Note: every value here is a machine-learned estimate of the named method's result; none was calculated or measured. Some random noise has been added.

Q: What is the surrogate HSE06 binding energy (separated minus paired, all defects neutral) for the nearest-neighbour pair of the Ni-on-Si substitution and one Ni atom in place of a host Ge atom in SiGe? A: 0.01 eV.
The value we adopt for the surrogate HSE06 capture energy (drop in energy on adding one neutral interstitial to the neutral cluster) of a single Nb interstitial attached to the vacancy-centred GaV cluster in Si is 3.1 eV.
For a system consisting of interstitial Fe and Cu substituting for Ge in adjacent positions in the SiGe (F-43m) lattice, the surrogate HSE06 neutral binding energy (referenced to the two isolated neutral defects, positive if pairing is favoured) is about 1.4 eV.
The surrogate HSE06 result for the binding energy (neutral pair relative to its separate neutral parts, positive if bound) of a substitutional H atom with the Nb_Ge substitutional defect as its nearest neighbour in Ge is 2.5 eV.
[surrogate HSE06] The attachment energy (one extra neutral interstitial joining a neutral cluster, positive if bound) for the AlV complex in germanium after capturing an extra Ag atom between lattice sites is 3.1 eV.
Our surrogate HSE06 estimate of the neutral complex binding energy for Hf at an interstitial site directly beside interstitial Hf in SiGe, ordered as zinc blende (the real alloy is random) is 1.08 eV.
For reference, the surrogate HSE06 interstitial trapping energy for the B interstitial added to the BV cluster in Ge (Fd-3m) (remark: all defects neutral) is about 5.47 eV.
Here the pair binding strength (energy by which the neutral pair lies below its separate neutral constituents) for the Na-on-Si substitution adjacent to a single Na interstitial in SiGe, ordered as zinc blende (the real alloy is random) is given by surrogate HSE06 as 1.9 eV.
Surrogate HSE06 | the nearest-neighbour pair of substitutional Hf and Hf substituting for Si in Si | pairing energy (isolated neutral defects minus neutral pair, positive if bound) | 1.9 eV
System: the Sr-on-Ge substitution paired with a substitutional vanadium atom at nearest-neighbour distance in germanium; functional: surrogate HSE06; neutral complex binding energy: 2.5 eV.
For the Ta_Si substitutional defect and an extra Na atom between lattice sites side by side in SiGe (F-43m), the neutral complex binding energy expected from surrogate HSE06 is about 0.84 eV.
For the first-neighbour pair formed by W on the Ge sublattice and Li at an interstitial site in SiGe (F-43m), we find the surrogate HSE06 pair binding strength (energy by which the neutral pair lies below its separate neutral constituents) to be about 1.1 eV.
